Estimates, from a fitted model

For each compound: ML-estimated band gap E_g [eV]; ML-estimated thermal conductivity [W m⁻¹ K⁻¹]; ML-estimated volume per atom [Å³]; ML-estimated bulk modulus [GPa]
Bi$_{0.31}$Sb$_{1.69}$Se$_{2.73}$S$_{0.27}$ | 1.0 0.63 27 33.6
Zn$_{0.2}$Hg$_{0.8}$O (P6$_{3}$mc) | 2.1 2.0 15.1 63
Ba$_{2.82}$Sr$_{0.18}$GeS$_{5}$ | 3.0 0.9 27 39.9
LaDy$_{4}$HSeS$_{6}$ | 2.2 1.2 22 74
LiO$_{15}$ | 2.5 1.8 13.0 12.2
PrSc$_{0.99}$B$_{0.01}$O$_{3}$ | 5.7 3.6 13.0 175
BeV$_{2}$O$_{5.94}$N$_{0.06}$ | 2.5 4.0 13.1 44.1
AgAuO$_{2}$ | 1.5 4.2 14.0 80
Cs5Ba2NdSe6 | 2.9 0.47 40 20.9
Hf$_{2}$Be$_{3}$O$_{7}$ | 6.1 7.7 9.6 203
Eu$_{5}$Ge$_{2}$As$_{6}$ | 0.75 1.5 27 47.3
ZnCu2Ge2Se6 | 1.4 1.7 23 49.4
Be$_{2}$SeO | 3.8 20 11.7 120
BeHgCl$_{4}$ | 4.4 0.73 26 15.2
CsSb(CrO$_{4}$)$_{2}$ | 1.9 2.4 17.7 25.0
Na$_{2}$HgSi$_{2}$Se$_{6}$ | 2.4 0.64 26 24.7
ordered GeTe$_{0.8}$S$_{0.2}$ | 0.65 1.0 26 37.0
Li$_{2}$Cu$_{2}$SnS$_{4}$ (Ibam) | 1.8 2.1 18.9 50
Cs$_{2}$BaPb$_{4}$Cl$_{2}$Br$_{10}$ | 3.5 0.24 34 15.3
Sb$_{2}$Ti$_{2}$O$_{7}$ | 3.0 1.9 13.3 68
CsIn$_{0.94}$Al$_{0.06}$Te$_{2}$ | 2.0 0.56 42 13.8
Cu1.8Se0.2O0.8 | 2.1 2.3 13.4 101
Ni0.98Ba0.02TiO3 | 2.6 4.7 10.1 187
Sr$_{3}$Y$_{2}$Hf$_{4}$P$_{6}$S$_{29}$ | 2.4 1.0 24 33.3